Rough figures, taken from calculations and perturbed at random

rhombohedral LaAlO3, vacancy left by a missing La atom adjacent to an empty O lattice site / approximate HSE06 / neutral-state association energy: 7.09 eV
baddeleyite-type HfO2, nearest-neighbor pair of a W atom occupying a Hf site and Ba at a Hf site / approximate HSE06 (remark: the host may rearrange around Ba_Hf–W_Hf(+3); the host may rearrange around Ba_Hf(+1); a lower state of Ba_Hf(+1) may be missing) / association energy for Ba_Hf(+1) + W_Hf(+2) → Ba_Hf–W_Hf(+3): -0.72 eV